# Values estimated by a neural network (not calculations)

monolayer MoSSe (Se side down) on MoSi2(110) | ML-r²SCAN+rVV10 with HSE06 band edges (remark: this method failed a lab check) | Ec − EF at the interface: 0.7 eV
monolayer SnS2 on As(01-12) | ML-r²SCAN+rVV10 with HSE06 band edges (remark: this method failed a lab check) | Ec − EF at the interface: 0.2 eV
Zn(10-10)/monolayer ZrSe2 contact | ML-r²SCAN+rVV10 with HSE06 band edges (remark: this method failed a lab check) | Ec − EF at the interface: 0.3 eV
monolayer α-In2Se3 (octahedral In down) on Bi(01-12) | ML-r²SCAN+rVV10 with HSE06 band edges (remark: this method failed a lab check) | Ec − EF at the interface: -0.4 eV